Machine-learning estimates, not calculations

Q: What does ML-predicted r2SCAN+rVV10 give for R-3m LiPb(10-11) on P4132 Nb3Al2C(100)?
A: The work of separation is 2.1 J/m2.

Task: estimate the ML-predicted r2SCAN+rVV10 result for Ti6O (10-10)/Ni3Si (100).
Answer: work of separation 5.1 J/m2

Q: What does ML-predicted r2SCAN+rVV10 give for Cu(001) on ScPO4(100) (zircon structure) (remark: this method failed a lab check: a work of adhesion's change between two substrates)?
A: The work of separation is 0.7 J/m2.

Q: What does ML-predicted r2SCAN+rVV10 give for ThRh3 (100)/ScRh3 (111)?
A: The work of separation is 4.2 J/m2.

Task: estimate the ML-predicted r2SCAN+rVV10 result for TiAl (001)/CoF2 (101) (remark: this method failed a lab check: work of separation).
Answer: work of separation 3.3 J/m2

Q: What does ML-predicted r2SCAN+rVV10 give for BeSe (111)A/CaCrO4 (100)?
A: The work of separation is 1.1 J/m2.

Q: What does ML-predicted r2SCAN+rVV10 give for Nb3Pt (111)/Bi4Se3 (0001)?
A: The work of separation is 3 J/m2.

Q: What does ML-predicted r2SCAN+rVV10 give for Pbcn FeAl3Si2(100) on I4/m Nb5Te4(110)?
A: The work of separation is 0.9 J/m2.

Task: estimate the ML-predicted r2SCAN+rVV10 result for SnTe (111)/hexagonal CdSe (0001)A.
Answer: work of separation 0.5 J/m2

Q: What does ML-predicted r2SCAN+rVV10 give for MgGeAs2 (100)/Cu2CdSiTe4 (103)?
A: The work of separation is 0.7 J/m2.

Task: estimate the ML-predicted r2SCAN+rVV10 result for P-421m BaSe3(101) on F-43m GaSb(111)B.
Answer: work of separation 0.8 J/m2

Task: estimate the ML-predicted r2SCAN+rVV10 result for V(110) on W-ended W2B(001) (CuAl2 structure) (remark: this method has passed no lab check, and failed one on pairs that react).
Answer: work of separation 6.1 J/m2

Task: estimate the ML-predicted r2SCAN+rVV10 result for Nb2Se3 (10-1)/InSe (0001) (P63/mmc) (remark: this method failed a lab check: work of separation).
Answer: work of separation 0.3 J/m2

Q: What does ML-predicted r2SCAN+rVV10 give for Sr2PdO3 (001)/AlF3 (10-14)?
A: The work of separation is 0.7 J/m2.

Task: estimate the ML-predicted r2SCAN+rVV10 result for a Cd (0001)/InTaO4 (−111) stack (remark: this method failed a lab check: a work of adhesion's change between two substrates).
Answer: work of separation 0.6 J/m2

Task: estimate the ML-predicted r2SCAN+rVV10 result for an Au (001)/LaInO3 (100) stack (remark: this method failed a lab check: a work of adhesion's change between two substrates).
Answer: work of separation 1.1 J/m2

Task: estimate the ML-predicted r2SCAN+rVV10 result for Ti5Al2C3 (0001)/MgPd (110).
Answer: work of separation 3.2 J/m2

Q: What does ML-predicted r2SCAN+rVV10 give for GeSe (001)/SrN2O6 (110)?
A: The work of separation is 0.2 J/m2.

Q: What does ML-predicted r2SCAN+rVV10 give for VB (010)/FeB (110)?
A: The work of separation is 5 J/m2.

Task: estimate the ML-predicted r2SCAN+rVV10 result for Co2FeSi (110)/Dy2O2Te (103) (remark: this method failed a lab check: work of separation).
Answer: work of separation 1.7 J/m2

Task: estimate the ML-predicted r2SCAN+rVV10 result for BiOBr (001)/MgSe2 (100).
Answer: work of separation 0.2 J/m2

Task: estimate the ML-predicted r2SCAN+rVV10 result for MoP2 (111)/Au (100).
Answer: work of separation 2.2 J/m2

Q: What does ML-predicted r2SCAN+rVV10 give for InAs (110)/hexagonal GaN (0001)A?
A: The work of separation is 1.3 J/m2.

Task: estimate the ML-predicted r2SCAN+rVV10 result for P63/mmc CuScO2(11-20) on I-4 Cu2ZnSnSe4(100).
Answer: work of separation 0.6 J/m2

Task: estimate the ML-predicted r2SCAN+rVV10 result for Li3NbO4 (110)/LaOF (001).
Answer: work of separation 1.2 J/m2

Q: What does ML-predicted r2SCAN+rVV10 give for TiC (100)/ZrW2 (110)?
A: The work of separation is 3.8 J/m2.

Task: estimate the ML-predicted r2SCAN+rVV10 result for Fd-3m LaRh2(111) on R-3c LaAlO3(0001) (remark: this method failed a lab check: work of separation).
Answer: work of separation 1.8 J/m2

Task: estimate the ML-predicted r2SCAN+rVV10 result for Fm-3m Ca(110) on Pm-3m AuZn(110).
Answer: work of separation 2.6 J/m2

Q: What does ML-predicted r2SCAN+rVV10 give for ThTe (110)/ZnTe (110) (remark: this method failed a lab check: work of separation)?
A: The work of separation is 0.9 J/m2.

Q: What does ML-predicted r2SCAN+rVV10 give for LuMg (100)/Co2Si (001)?
A: The work of separation is 4.3 J/m2.

Task: estimate the ML-predicted r2SCAN+rVV10 result for P4/nmm AcOBr(001) on R-3m Ca2PI(10-14).
Answer: work of separation 0.5 J/m2

Q: What does ML-predicted r2SCAN+rVV10 give for SrAg5 (10-10)/PbO (100) (remark: this method failed a lab check: work of separation)?
A: The work of separation is 0.7 J/m2.